# ML estimates for real and hypothetical materials (not first-principles results)

## tetragonal CoY5Eu3 (P4mm)
ML-revTPSS results
states at Fermi level: 1.35 per eV per atom

## trigonal Al2Co2Si (P-3m1)
ML-r2SCAN meta-GGA results
states at Fermi level: 0.575 per eV per atom

## orthorhombic Al5Mg4Sb (Pmmm)
ML-r2SCAN meta-GGA results
states at Fermi level: 0.375 per eV per atom

## tetragonal ScPt3Ga2Ge4 (P-4m2)
ML-r2SCAN meta-GGA results
states at Fermi level: 0.311 per eV per atom

## orthorhombic Nb12Ge3Bi (Pmmm)
ML-r2SCAN meta-GGA results
states at Fermi level: 1.24 per eV per atom

## orthorhombic NbScSi (Pnma)
ML-r2SCAN meta-GGA results
states at Fermi level: 0.550 per eV per atom

## CuAuIn (Imma)
ML-r2SCAN meta-GGA results
states at Fermi level: 0.279 per eV per atom

## tetragonal Zr2As4HPd2Rh2 (P4/mnc)
ML-r2SCAN+rVV10 results
states at Fermi level: 0.398 per eV per atom